PdLa4LiO8 (space group #65) / ML-r²SCAN+rVV10 / static permittivity 28.8
Ce5Cd4Si4S22 (space group #22) / ML-r²SCANh / static permittivity 17.1
Mo2Sc4Ba15S14N7 (space group #2) / ML-DFT (r2SCAN) / static permittivity 18.0
ScKSi2O6 (space group #15) / ML-DFT (r2SCAN) / static permittivity 8.5
Mn2O3 (space group #43) / ML-PBEsol+U / static permittivity 16.5
Ga2CdS4 (space group #82) / ML-DFT (r2SCAN) / static permittivity 8.6
W3Sc2La9SrO25 (space group #49) / ML-r²SCAN+U and HSE06 / static permittivity 29.1
MgSiO3 (space group #4) / ML-r²SCAN and HSE06 / static permittivity 5.00
Cu7Ba5K7O12 (space group #38) / ML-r²SCAN+U and HSE06 / static permittivity 10.6
WMoO4 (space group P-62c) / ML-DFT (r2SCAN) / static permittivity 15.7
K4CuSi2O7 (space group P-1) / ML-r²SCAN and HSE06 / static permittivity 6.33
GaBe2CuTe4 (space group #121) / ML-r²SCAN+rVV10 / static permittivity 10.2
SrF2·6H2O (space group #150) / ML-r²SCAN and r²SCAN+rVV10 / static permittivity 6.01
Bi3AsO7 (space group #20) / ML-DFT (r2SCAN) / static permittivity 57.5
SnGa2BeAs4 (space group #121) / ML-r²SCAN and r²SCAN+rVV10 / static permittivity 13.4
SrYAgSe2S (space group Cmcm) / ML-r²SCAN and r²SCAN+rVV10 / static permittivity 15.6
FeH4CI3 (space group #72) / ML-r²SCAN+U+rVV10 and HSE06 / static permittivity 6.39
Cu3Ga2S6O18 (space group #14) / ML-r²SCAN and HSE06 / static permittivity 7.1
NdLaLiSbO6 (space group #2) / ML-DFT (r2SCAN) / static permittivity 19.1
CoCu2Mo4O9 (space group P21212) / ML-r²SCAN+U, with HSE06's ε∞ / static permittivity 13.2
Ti2BaMgO6 (space group #146) / ML-r²SCANh / static permittivity 25.4
CaSnTeO6 (space group C2/m) / ML-DFT (r2SCAN) / static permittivity 9.0
Mg9MnFe3O14 (space group I4/mmm) / ML-r²SCAN+U and HSE06 / static permittivity 11.7
Bi3CoO6 (space group #146) / ML-r²SCAN+U / static permittivity 42.1
Mg3Mo2O9 (space group P21/m) / ML-hybrid DFT (HSE06) / static permittivity 6.22
Ra2SiO4 (space group #164) / ML-r²SCANh / static permittivity 14.3
PrI3O9 (space group #9) / ML-DFT (r2SCAN) / static permittivity 11.3
HfGd2O5 (space group #62) / ML-r²SCAN and HSE06 / static permittivity 15.1
PbFrO3 (space group #161) / ML-DFT (r2SCAN) / static permittivity 17.2
InZnAgTe3 (space group #35) / ML-r²SCAN+rVV10 / static permittivity 11.7
Cd3Mg7BaSe9S2 (space group #4) / ML-r²SCAN and r²SCAN+rVV10 / static permittivity 8.4
C15H9NO6 (space group #2) / ML-r²SCAN and r²SCAN+rVV10 / static permittivity 4.46